A fitted model's guesses for materials that may not exist (not first-principles results):

crystal & space group & case & functional & remark & result \\
\hline
praseodymium oxybromide & P4/nmm & S_Br & ML-r²SCAN+rVV10 with HSE06 band edges & further charges may be stable; 4f levels left out & (+/0) donor level above the valence band 1.4 eV \\
Co9V3Y4As2P6 & P3m1 & - & ML-r2SCAN meta-GGA & - & shear modulus of elasticity 95 GPa \\
Mo3TiB8 & P6/mmm & - & ML-r2SCAN meta-GGA & - & E_f -0.5 eV atom⁻¹ \\
Zr3Cu4Si2 on c-BN(110) & - & - & ML-r²SCAN with HSE06 band edges & this method failed a lab check & φ_Bn 3.1 eV \\
Rh6PdBiSn6Y7 (11-20) & P-3m1 & - & ML-r2SCAN meta-GGA & - & E_vac − E_F 3.7 eV \\
CuAl4Y3Ca3Ge5 & P-62m & - & ML-r2SCAN meta-GGA & - & ħω_p 2.6 eV \\
In0.1875Al0.8125As0.6875Sb0.3125/Al0.9375Ga0.0625As0.25Sb0.75 on InP(001) & - & - & ML-HSE06 + spin-orbit coupling & this method failed a lab check & VBO (In0.1875Al0.8125As0.6875Sb0.3125 relative to Al0.9375Ga0.0625As0.25Sb0.75) -0.3 eV \\
amorphous Sn46P37Na17 oxide & - & - & ML-r²SCAN+rVV10 & a learned potential made the glass & ΔE_form -2.1 eV atom⁻¹ \\
K5Sc15Cu6Bi4S30 & Cm & (021) surface, from the bulk band edges & ML-r²SCAN+rVV10 & - & IP 4.5 eV \\
crystalline Ni3W on a SiO2 substrate & - & - & ML-r2SCAN meta-GGA & a learned potential made the glass & work per unit area to separate the interface without relaxation 1.1 J/m² \\
YCuO2 (10-10) [P63/mmc]/AlSb (110) [F-43m] heterostructure & - & - & ML-r²SCAN+rVV10 with HSE06 band edges & - & VBO (YCuO2 relative to AlSb) -1.8 eV \\
KCuS & Pnma & S migration by the vacancy mechanism, charge: -2, path: the easiest & ML-r²SCAN on a learned potential's paths & - & activation barrier for hopping 0.8 eV \\
TaMnTe3 homobilayer & - & - & ML-r²SCAN+rVV10 & this method failed a lab check & energy per unit area required to separate the layers 0.33 J/m² \\
Pd18Sn4Be3Sc2 & Pmmm & - & ML-r2SCAN meta-GGA & - & electron-phonon resistivity at 300 K 20 μΩ-cm \\
crystalline VW on a HfO2 substrate & - & - & ML-r2SCAN meta-GGA & a learned potential made the glass & work per unit area to separate the interface without relaxation 3.2 J/m² \\
Zr3Zn on an Al2O3 substrate & - & - & ML-r2SCAN meta-GGA & a learned potential made the glass; this method failed a lab check & metal gate effective work function 3.7 eV \\